{"compound": "ZrSc8Si2N6", "space_group": "R-3", "method": "ML-GGA-PBEsol", "heat of formation [eV atom⁻¹]": -1.62}